ML-r²SCAN gives Li3P7 (space group P212121) a ZPVE of 51.1 meV/atom.

ML-r²SCAN with HSE06 band edges predicts that Ru2Si/GaN(000-1) (remark: this method failed a lab check) has a p-SBH of 2.37 eV.